Calculated results with some random noise added

With approximate HSE, we obtain for a zirconium dopant on a hafnium site in orthorhombic HfO₂ (space group Pca2₁, No. 29) a (0/1-) defect level above the top of the valence band of 5.61 eV.
Calculations on a chlorine dopant on a carbon site next to the hydrogen interstitial in 4H-SiC with approximate HSE (remark: Cl_C–H_i(+4) may not be converged) yield an E_b (positive means attraction) for Fermi level at the valence band maximum of -0.73 eV.
Calculations on As migration by the interstitial mechanism in LaAlO3 (space group R-3c) (rhombohedral, charge -1) with approximate r²SCAN (remark: r2SCAN's barrier changed by -0.35 eV from the smaller supercell to the larger, so it may not be converged in the cell's size) yield a barrier to long-range migration in three dimensions of 0.68 eV.
With approximate HSE, we obtain for C on Ge's site next to interstitial O in diamond-cubic Ge (space group Fd-3m) an E_b (positive means attraction) for C_{Ge}[0] + Oᵢ[0] -> (C_{Ge}-Oᵢ)[0] of 0.3 eV.
Calculations on a nitrogen dopant on an oxygen site next to a nitrogen dopant on an oxygen site in argutite (GeO₂) with approximate HSE yield a (1-/2-) defect level above the top of the valence band of 3.12 eV.
With approximate HSE, we obtain for F on O's site next to interstitial H in tetragonal SrTiO3 (space group I4/mcm) (remark: sensitive to the host's soft mode; the perfect host can distort, which the reference lacks) an E_b (positive means attraction) for Fermi level at the conduction band minimum of 0.1 eV.
Calculations on a manganese dopant on a gallium site next to a sulfur dopant on a nitrogen site in wurtzite GaN (space group P6₃mc, No. 186) with approximate HSE yield an E_b (positive means attraction) for Fermi level in the middle of the gap of 0.36 eV.
With approximate HSE, we obtain for a magnesium dopant on a boron site next to an oxygen dopant on a nitrogen site in h-BN (space group P6₃/mmc, No. 194) an E_b (positive means attraction) for Mg_{B}[1-] + O_{N}[1+] -> (Mg_{B}-O_{N})[0] of 2.7 eV.
Calculations on a carbon dopant on an aluminum site next to a silicon dopant on an aluminum site in α-Al₂O₃ (space group R3̄c, No. 167) with approximate HSE yield a (0/1-) defect level above the top of the valence band of 5.78 eV.
With approximate r²SCAN, we obtain for interstitial tantalum (Taᵢ) diffusion in anatase TiO₂ (space group I4₁/amd, No. 141) (q = +5) (remark: In r2SCAN a form with the displaced host atom further from the guest, or the host further rearranged, lies up to 0.3 eV below the lowest compact form) a barrier to long-range migration in three dimensions of 2.26 eV.
Calculations on P migration by the interstitial mechanism in ZrSiO4 (space group I41/amd) (zircon-type, charge +5) with approximate r²SCAN (remark: r2SCAN's barrier changed by -0.30 eV from the smaller supercell to the larger, so it may not be converged in the cell's size; In r2SCAN a form with the displaced host atom further from the guest, or the host further rearranged, lies up to 0.6 eV below the lowest compact form) yield an E_mig along [0 0 1] of 1.12 eV.
With approximate HSE, we obtain for a magnesium dopant on a zinc site next to a missing zinc atom in wurtzite ZnO (space group P6₃mc, No. 186) an E_b (positive means attraction) for Fermi level in the middle of the gap of 0.02 eV.
With approximate HSE, we obtain for a carbon dopant on a silicon site next to a missing silicon atom in beta-Si₃N₄ (space group P6₃/m, No. 176) (remark: C_Si–v_Si(-4) may not be converged; some electrons of C_Si–v_Si(-6) may be the host's own; C_Si–v_Si(-6) may not be converged; C_Si–v_Si can rearrange into a lower defect) a (4-/6-) defect level above the top of the valence band of 4.93 eV.
With approximate HSE, we obtain for a lanthanum dopant on a zirconium site next to a niobium dopant on a zirconium site in monoclinic ZrO₂ (space group P2₁/c, No. 14) an E_b (positive means attraction) for neutral pair from neutral constituents of 3.51 eV.
With approximate HSE, we obtain for an arsenic dopant on a silicon site next to a sulfur dopant on an oxygen site in α-quartz SiO₂ (space group P3₂21, No. 154) an E_b (positive means attraction) for As_{Si}[0] + S_{O}[0] -> (As_{Si}-S_{O})[0] of 1.27 eV.
With approximate HSE, we obtain for substitutional carbon next to the iron interstitial in c-Si an E_b (positive means attraction) for Fermi level at the conduction band minimum of -0.03 eV.
With approximate HSE, we obtain for a titanium dopant on a hafnium site next to the hydrogen interstitial in monoclinic ordered Hf₀.₅Zr₀.₅O₂ (space group Pc, No. 7) (chemically ordered alloy) an E_b (positive means attraction) for Ti_{Hf}[0] + Hᵢ[1+] -> (Ti_{Hf}-Hᵢ)[1+] of 0.59 eV.
With approximate r²SCAN, we obtain for interstitial hydrogen (Hᵢ) diffusion in fcc Ag (space group Fm3̄m, No. 225) a barrier to long-range migration in three dimensions of 0.06 eV.
With approximate HSE, we obtain for a boron dopant on an aluminum site next to a silicon dopant on an aluminum site in wurtzite AlN (space group P6₃mc, No. 186) a (0/1-) defect level above the top of the valence band of 5.34 eV.
Calculations on substitutional nitrogen next to a lattice vacancy in cubic C (space group Fd3̄m, No. 227) with approximate HSE yield a (0/1-) defect level above the top of the valence band of 2.53 eV.
Calculations on Mg on Zn's site next to interstitial O in InGaZnO4 (space group P2/m) (an ordered alloy) with approximate HSE yield an E_b (positive means attraction) for Mg_{Zn}[0] + Oᵢ[2-] -> (Mg_{Zn}-Oᵢ)[2-] of 0.65 eV.
Calculations on a missing arsenic atom in c-BAs with approximate HSE (remark: v_As(+1) can rearrange into a lower defect; v_As(0) can rearrange into a lower defect) yield a (1+/0) defect level above the top of the valence band of 1.04 eV.
With approximate HSE, we obtain for an oxygen dopant on a phosphorus site next to a sulfur dopant on a phosphorus site in 3C-GaP (remark: the host may rearrange around O_P–S_P(0)) an E_b (positive means attraction) for neutral pair from neutral constituents of 1.89 eV.
Calculations on a vacancy of O next to a vacancy of Si in Si2N2O (space group Cmc21) with approximate HSE (remark: the host may rearrange around v_Si(-2); v_Si can rearrange into a lower defect) yield an E_b (positive means attraction) for Fermi level in the middle of the gap of 3.08 eV.